These calculated values have been blurred a little, so none is exact.

According to approximate r2SCAN+rVV10 with HSE06 band edges, the VBO (ZrNI − PbI2) for the PbI2/ZrNI vdW heterojunction (remark: this method failed a lab check: barrier for holes) equals 1.69 eV.
If approximate HSE06 is used for Al on Si's site next to F on O's site in ZrSiO4 (I41/amd) (remark: the host may rearrange around F_O(-1)), the resulting binding energy of the complex (Fermi level at the host's own trapped electron's level, positive = bound) is -0.2 eV.
Our approximate r2SCAN+rVV10 with HSE06 band edges estimate of the CBO (CaMg2Sb2 − Ba3Nb2O8) for rhombohedral Ba3Nb2O8(0001) with a trigonal CaMg2Sb2(0001) overlayer is about -1.10 eV.
Question: For ScNi2 on top of GaN(000-1) (remark: this method failed its lab check), what is the Schottky barrier to the conduction band in approximate r2SCAN with HSE06 band edges? Answer: 1.19 eV.
The value we adopt for the approximate HSE06 metastable donor level (0/+) below Ec of a defect pair of a Ge-on-La substitution and a Zr-on-La substitution in hexagonal La2O3 (P-3m1, No. 164) (remark: Ge_La–Zr_La(0) has rearranged away from the named sites; the host may rearrange around Ge_La–Zr_La(0)) is 2.77 eV.
Using approximate r2SCAN+rVV10 with HSE06 band edges, we find that the CBO (HfSSe − Mo0.75W0.25Se2) for the HfSSe/W0.25Mo0.75Se2 vdW heterojunction is -0.88 eV.
With exchange and correlation described by approximate HSE06, the binding energy of the complex (neutral pair from neutral constituents, positive = bound) for Ca on Hf's site next to S on O's site in monoclinic HfO2 (P21/c) (remark: the host may rearrange around Ca_Hf(0)) is about 3.34 eV.
Checked the approximate HSE06+SOC VBO (AlAs0.625Sb0.375 − Al0.25Ga0.75As0.375Sb0.625) for AlAs0.625Sb0.375/Al0.25Ga0.75As0.375Sb0.625 on InP(001) and got -0.48 eV.
Result for a defect pair of a Lu-on-Hf substitution and a S-on-O substitution in monoclinic HfO2 (remark: the host may rearrange around Lu_Hf–S_O(+5); Lu_Hf–S_O(+5) may not be converged; a level of Lu_Hf–S_O may be missing), approximate r2SCAN level, metastable transition level (4+/5+) above Ev: about 0.9 eV.
Approximate r2SCAN predicts the formation energy of a vacancy for the Re–vacancy pair moving on the Ag sublattice in Ag (remark: The lowest form has the vacancy as far from the guest as the definition allows, so they may repel, and be kept together only by the definition) to be about 1.06 eV.
Note on Br migration by the interstitial mechanism in InGaZnO4 (P2/m, ordered crystalline, charge -1) (remark: r2SCAN's barrier changed by -0.40 eV from the smaller supercell to the larger, so it may not be converged in the cell's size; In r2SCAN another form that isn't compact lies up to 0.2 eV below the one that the barrier counts from): upper bound on the migration barrier in the (0 0 1) plane with approximate r2SCAN is 1.25 eV.
With the approximate r2SCAN functional, the E_seg (from bulk Ge) for the hydrogen interstitial defect at the interface formed by Si0.5Ge0.5 on the (001) face of germanium (0.78×10¹⁴ per cm²) (remark: the alloy is an ordered stand-in) works out to -0.2 eV.
In the case of interstitial He (He_i) diffusion in rhombohedral FOY (charge state 0), the upper-bound estimate of the three-dimensional migration energy barrier from approximate r2SCAN is about 2.12 eV.
For the E_mig along [0 0 1] for the W–vacancy pair moving on the Ge sublattice in rutile GeO2 (charge state -2), the approximate r2SCAN value is about 4.3 eV.
The value we adopt for the approximate r2SCAN change in band lineup (In0.25Ga0.75As minus GaAs) of substitutional Sc on the Ga or In site at the In0.25Ga0.75As/GaAs(001) heterointerface (1.56×10¹⁴ per cm²) is 0.01 eV.
If you need the segregation energy E_seg from the bulk for P_Si at the a-Ti0.50(Si,Ge)0.50/Si0.5Ge0.5 contact (sample 3, plane 1, site 1, neighbors: 1 Ti, 1 Ge, 2 Si), approximate HSE06+SOC gives about -1.44 eV.
Modelling Ga on Si's site next to Se on Si's site in diamond cubic Si (Fd-3m) with approximate r2SCAN, one finds that the minimum computed energy of the pair at 4.52 Å relative to the pair at its shortest separation (total charge +1) is about 0.76 eV.
